# ML estimates for possibly hypothetical materials

ML-r2SCAN+rVV10 run on (1 0 0)-oriented Al3 As2 In2 Sb3 surface (Imm2) finished: ionization potential = 5.08 eV
ML-r2SCAN+rVV10 run on (0 1 0)-oriented Au1 Bi2 Pd8 surface (C2/m) finished: E_vac − EF = 4.72 eV
ML-r2SCAN+rVV10 run on Cl6 Ru1 Tl2 (I4/mmm) finished: hole eff. mass = 4.2 m_0
ML-r2SCAN+rVV10 run on cubic Co2MnSi (111) grown on hexagonal AlN (10-10), lattice match 2 (remark: this method failed a lab check) finished: work of interfacial separation = 2.71 J/m2
ML-r2SCAN with HSE06 band edges run on interface between CrCo2Ga and 6H-SiC (0001) (remark: this method failed a lab check) finished: electron Schottky barrier = 0.95 eV
ML-r2SCAN with HSE06 band edges run on IrSi on GaN(000-1) (remark: this method failed a lab check) finished: electron Schottky barrier = 0.58 eV
ML-r2SCAN run on As1 Ba3 Po1 Te1 (P3m1) finished: ħω_p = 1.72 eV
ML-r2SCAN run on Ba2AuGeSi2 (Fmmm) finished: ħω_p = 1.27 eV